Estimated by a model fitted to DFT

Formula; Symmetry; Case; Method; Remark; Result
wurtzite GaN; -; interstitial Ni atom and a single N interstitial on neighbouring sites; estimated HSE06; shallow levels aren't counted; ε(+3/+2) − E_V 0.06 eV
zinc-blende SiGe; F-43m; substitutional Au on the Si site adjacent to one P atom in place of a host Si atom, an ordered alloy; ML-estimated HSE06; -; energy released by the reaction Au_Si(0) + P_Si(+1) → Au_Si–P_Si(+1) 0.14 eV
rutile SnO2; -; Mg_Sn-Y_Sn pair; ML-predicted HSE06; shallow levels aren't counted; transition level above valence band (+1/0) 0.36 eV
ZnSe; F-43m; Fe migration by the interstitial mechanism, zinc-blende, charge +2; estimated r2SCAN; -; migration barrier 0.56 eV
In2O3; Ia-3; migration of interstitial Pd, bixbyite, charge 0; ML-r2SCAN; -; hopping barrier for long-range diffusion 0.83 eV
quartz-type GeO2; -; nearest-neighbour pair of a single Cr interstitial and an extra Ni atom between lattice sites; estimated HSE06; shallow levels aren't counted; ε(+2/+1) referenced to the valence band edge 2.87 eV
hafnon, HfSiO4; -; Sr in place of one Hf atom beside B substituting for Si; ML-predicted HSE06; shallow levels aren't counted; ε(0/-1) referenced to the valence band edge 0.99 eV
HfO2; Pca21; Mn on Hf's site next to Zr on Hf's site; ML-HSE06; -; reaction energy gain for Mn_Hf(-3) + Zr_Hf(0) → Mn_Hf–Zr_Hf(-3) 0.1 eV